Machine-learning estimates for materials that may not exist (not first-principles results):

Q: What does ML-r²SCAN give for LaMg5Ir2 (space group Immm)?
A: The bulk modulus K is 66 GPa.

Task: estimate the ML-r²SCAN result for ZrNi3Si2 (space group C2/m).
Answer: bulk modulus K 194 GPa

Q: What does ML-r²SCAN+rVV10 give for Sr3Ge2As4 (space group P21/c)?
A: The bulk modulus K is 48 GPa.

Q: What does ML-r²SCAN give for Ga3AsO7 (space group P-1)?
A: The bulk modulus K is 197 GPa.

Q: What does ML-r²SCAN+U give for SrZnO2 (space group I-42d)?
A: The bulk modulus K is 94 GPa.

Task: estimate the ML-r²SCAN result for Zr5Al2Si5As3 (space group I-4m2).
Answer: bulk modulus K 127 GPa

Q: What does ML-r²SCAN give for Tm4Hf4Sn7 (space group I4/mmm)?
A: The bulk modulus K is 88 GPa.

Task: estimate the ML-r²SCAN result for TiGe5 (space group Immm).
Answer: bulk modulus K 88 GPa